Estimates for ideal, clean interfaces

Ba2Nb5O9(001) grown on MoSe2(0001) | ML-predicted r2SCAN+rVV10 (remark: this method failed a lab check: work of separation) | work of separation 0.98 J/m²
Sr(0001) grown on NiSb(10-11) | ML-predicted r2SCAN+rVV10 | work of separation 2.02 J/m²
FeSi2(010) grown on InBO3(10-14) | ML-predicted r2SCAN+rVV10 | work of separation 1.15 J/m²
NiCl2(0001) grown on GeSe(100) | ML-predicted r2SCAN+rVV10 | work of separation 0.29 J/m²
Im-3m W(110) on P-3m1 Cs2PtC2(10-10) | ML-predicted r2SCAN+rVV10 (remark: this method failed a lab check: work of separation) | work of separation 0.64 J/m²
LaRh(010) grown on RuAs2(010) | ML-predicted r2SCAN+rVV10 (remark: this method failed a lab check: work of separation) | work of separation 2.09 J/m²
SrN6(011) grown on NaErS2(10-14) | ML-predicted r2SCAN+rVV10 | work of separation 0.39 J/m²
PtTe(0001) grown on SnO2(110) | ML-predicted r2SCAN+rVV10 (remark: this method failed a lab check: work of separation) | work of separation 0.49 J/m²
P-6m2 WC(11-20) on Pna21 CdP2(100) | ML-predicted r2SCAN+rVV10 (remark: this method failed a lab check: work of separation) | work of separation 2.2 J/m²
P63/mmc Pt2Si3(10-10) on P4/nmm NdOCl(001) | ML-predicted r2SCAN+rVV10 (remark: this method failed a lab check: work of separation) | work of separation 0.37 J/m²
PtTe(0001) grown on MgWO4(010) | ML-predicted r2SCAN+rVV10 (remark: this method failed a lab check: work of separation) | work of separation 0.32 J/m²
ScAl3(111) grown on BaMoO3(111) | ML-predicted r2SCAN+rVV10 | work of separation 3.31 J/m²